Values estimated by a neural network:

formula	space group	system	functional	result
In4AgSr5	P4/mmm	(110) slab	ML-DFT (r2SCAN)	adsorption energy of H by r2SCAN -0.48 eV
NiHf2B2	Cmmm	(110) slab	ML-RPBE	adsorption energy of C by RPBE 1.07 eV
Cu3NaTe2	R-3m	(11-20) slab	ML-DFT (r2SCAN)	adsorption energy of H by r2SCAN 0.72 eV
Sn2AlPd6	P-62m	(21-30) slab	ML-DFT (r2SCAN)	adsorption energy of CH3 by r2SCAN 0.65 eV